crystal; space group; theory; ΔE_f [eV/atom]
As10Bi3La6Te3Zn6; P-1, No. 2; ML-r2SCAN+rVV10; -0.94
GaGdPt; F-43m, No. 216; ML-r2SCAN+rVV10; -1.01